Surrogate-model predictions for materials that may not exist (not first-principles results):

With ML-HSE06, we obtain for Ba2AgZn2 [Amm2] a predicted band gap of 0.00 eV.
With ML-r²SCAN+U+rVV10, we obtain for the NaCrF$_6$ (210) surface [Pna2$_1$, No. 33] an IP of 8.83 eV.